# Values estimated by a neural network (not simulated directly)

With ML-r2SCAN+rVV10, we obtain for BGaAs$_{2}$ in #122 a m$_{h}$* of 0.310 m_e.